# A fitted model's guesses for materials that may not exist (not calculations)

Q: What does ML-HSE06+SOC give for the Ga0.875In0.125As/In0.3125Al0.6875As0.375P0.625 interface on a (001) GaAs substrate?
A: The estimated energy gap of the first layer is 1.09 eV.

Q: What does ML-r²SCAN+rVV10 give for rhombohedral Sc9Zr6Sb5C3O12 (R3m)?
A: The density of states at the Fermi level with spin-orbit coupling is 0.127 per eV per atom.